Surrogate-model predictions

{"formula": "θ-Al2O3", "sg": "C2/m", "case": "Be on Al's site next to interstitial F", "xc": "surrogate HSE06 hybrid DFT", "E_b ((Be(Al)–Fᵢ)× from Be(Al)× + Fᵢ×, positive = bound) [eV]": 1.26}
{"formula": "GaN (gallium nitride)", "case": "Na-Cd pair (NaGa–CdGa)", "xc": "ML-HSE06 hybrid DFT", "E_b (Fermi energy at the valence band edge, positive = bound) [eV]": 0.58}
{"formula": "AlN (aluminum nitride)", "case": "Y-As pair (YAl–AsN)", "xc": "estimated HSE06 hybrid DFT", "E_b ((As(N)–Y(Al))•• from As(N)•• + Y(Al)×, positive = bound) [eV]": 0.56}
{"formula": "N₂OSi₂", "sg": "Cmc2₁", "case": "F-Li pair (Fᵢ–Li(Si))", "xc": "ML-HSE06 hybrid DFT", "E_b ((Li(Si)–Fᵢ)× from Li(Si)× + Fᵢ×, positive = bound) [eV]": 2.31}
{"formula": "MgO (magnesium oxide)", "case": "Nb-La pair (NbMg–LaMg)", "xc": "ML-HSE06 hybrid DFT", "E_b ((La(Mg)–Nb(Mg))′ from La(Mg)• + Nb(Mg)× + 2 e⁻, positive = bound) [eV]": 0.69}
{"formula": "InP (indium phosphide)", "case": "Na-Be pair (Naᵢ–Be(In))", "xc": "ML-predicted HSE06 hybrid DFT", "E_b (Fermi energy at mid-gap, positive = bound) [eV]": 0.39}
{"formula": "β-Si3N4", "sg": "P63/m", "case": "Sn on Si's site next to Y on Si's site", "xc": "ML-HSE06 hybrid DFT", "E_b ((Sn(Si)–Y(Si))′ from Sn(Si)× + Y(Si)′, positive = bound) [eV]": -0.13}
{"formula": "cubic AsB", "sg": "F4̄3m", "case": "H-Se pair (Hᵢ–Se(As))", "xc": "ML-predicted HSE06 hybrid DFT", "E_b (neutral pair from neutral constituents, positive = bound) [eV]": 2.03}
{"formula": "Si", "case": "Mn-Ag pair (Mnᵢ–Ag(Si))", "xc": "estimated HSE06 hybrid DFT", "E_b (neutral pair from neutral constituents, positive = bound) [eV]": 2.03}
{"formula": "zincblende SZn", "case": "S-Sr pair (Sᵢ–Sr(Zn))", "xc": "ML-HSE06 hybrid DFT", "E_b (neutral pair from neutral constituents, positive = bound) [eV]": 0.26}
{"formula": "4H-SiC", "sg": "P63mc", "case": "Sb on C's site next to Sc on Si's site", "xc": "ML-estimated HSE06 hybrid DFT", "E_b ((Sb(C)–Sc(Si))••• from Sb(C)•• + Sc(Si)× + h⁺, positive = bound) [eV]": 1.27}
{"formula": "wurtzite BeO", "sg": "P6₃mc", "case": "Na-Cl pair (NaBe–ClO)", "xc": "surrogate HSE06 hybrid DFT", "E_b (Fermi energy at the conduction band edge, positive = bound) [eV]": 0.32}
{"formula": "InGaZnO₄ (indium gallium zinc oxide)", "sg": "P2/m", "case": "vacancy-Si pair (VIn–SiIn), long-range-ordered alloy", "xc": "ML-HSE06 hybrid DFT", "E_b (neutral pair from neutral constituents, positive = bound) [eV]": 2.52}
{"formula": "2H-S₂W", "case": "Zr-Ni pair (ZrW–NiW)", "xc": "ML-HSE06 hybrid DFT", "E_b (neutral pair from neutral constituents, positive = bound) [eV]": 0.26}
{"formula": "ZrSiO4", "sg": "I41/amd", "case": "In on Si's site next to Sr on Zr's site", "xc": "ML-HSE06 hybrid DFT", "E_b ((In(Si)–Sr(Zr))•• from In(Si)• + Sr(Zr)•, positive = bound) [eV]": 0.13}
{"formula": "Cu₂O (copper oxide)", "sg": "Pn3̄m", "case": "Sn-Hf pair (SnCu–HfCu)", "xc": "ML-estimated HSE06 hybrid DFT", "E_b ((Hf(Cu)–Sn(Cu))• from Hf(Cu)• + Sn(Cu)×, positive = bound) [eV]": 0.32}